Surrogate-model predictions

Within ML-r2SCAN+rVV10, V₃Ge (100) covered by TiN (100) is found to have a work of separation (WoS) of 2.77 J m-2.
Within ML-r2SCAN+rVV10, Pm-3m ScRh3(111) on P6/mmm LaGa2(0001) is found to have a work of separation (WoS) of 3.52 J m-2.